| Crystal | Symmetry | Case | Method | Remark | Result |
|---|---|---|---|---|---|
| CdGeN$_2$ | I$\bar{4}$2d, #122 | C replacing N | ML-r²SCAN with HSE06 band edges | further charges may be stable | E(-1/0) - E$_{VBM}$ 1.46 eV |
| La$_4$Y$_2$Co$_3$Sb$_6$As$_3$ | P$\bar{3}$m1, #164 | (10$\bar{1}$1) surface plane | ML-RPBE | - | adsorption energy of atomic carbon at the GGA-RPBE level 3.14 eV |
| junction between PbTiO$_3$ and LaSc$_{0.25}$In$_{0.75}$O$_3$, coherently strained to (001)-oriented KTa$_{0.25}$Nb$_{0.75}$O$_3$ | - | - | an ML model of a dielectric-dependent hybrid+SOC | this method failed a lab check | barrier height for electrons going from PbTiO$_3$ to LaSc$_{0.25}$In$_{0.75}$O$_3$ 2.25 eV |
| Mn$_2$CoPO$_6$ | P$\bar{1}$, #2 | - | ML-r²SCAN+U | - | formation energy per atom -2.12 eV per atom |